Estimated by a model fitted to DFT

Task: estimate the surrogate r2SCAN+rVV10 result for Be(0001) on TiO2(001) (brookite structure) (remark: this method failed a lab check: a work of adhesion's change between two substrates).
Answer: work of separation 1.4 J/m²

Q: What does surrogate r2SCAN+rVV10 give for P-3m1 Zr5Te6(10-11) on I41/amd Sn(100)?
A: The work of separation is 0.8 J/m².